# Learned estimates of DFT results (not simulated directly)

Within ML-r2SCAN+rVV10 with HSE06 band edges, the A-type sesquioxide-structured La2O3(0001)/Nb(110) interface is found to have an electron barrier of 1.1 eV. Within ML-r2SCAN+rVV10 with HSE06 band edges, Pd(001) on AlN(11−20) (wurtzite structure) is found to have an electron barrier of 3.5 eV. Within ML-r2SCAN+rVV10 with HSE06 band edges, the orthorhombic perovskite-structured YAlO3(010)/Tl(0001) interface is found to have an electron barrier of 3.7 eV. Within ML-r2SCAN+rVV10 with HSE06 band edges, the rutile-structured MgF2(101)/In(101) interface is found to have an electron barrier of 2.7 eV.